Sc4FeIr3 (112) (space group I4/mmm) was studied in ML-r2SCAN, where its surface energy equals 2.03 J/m2.
Within ML-HSE06, La3Mg6Zn6P11 (101) (space group P2) (from the bulk band edges) is found to have an ionization potential of 4.37 eV.
Within ML-r2SCAN, Ba2Sr6Hf2Sc3Pb3 (space group P6_3/mcm) is found to have a resistivity at 300 K of 167 μΩ cm.
Y3HfTa3Mn8 (space group R-3m) was studied in ML-r2SCAN, where its bulk modulus equals 76 GPa.
The (021) surface of V2BeB5 (space group Cm) was studied in ML-PBEsol, where its surface energy equals 2.87 J/m2.
Ca3ZnTe4 (space group P4/mmm) was studied in ML-HSE06, where its estimated band gap equals 1.03 eV.
SrAl2O4 (space group P2_1/c) was studied in ML-r2SCAN, where its mean lattice thermal conductivity with one isotope of each element at 300 K by the Boltzmann equation in r2SCAN equals 2.27 W/(m K).
Within ML-HSE06, Ca2Tm3As3TeSe (space group Cm) (remark: 4f levels left out) is found to have an estimated band gap of 0.63 eV.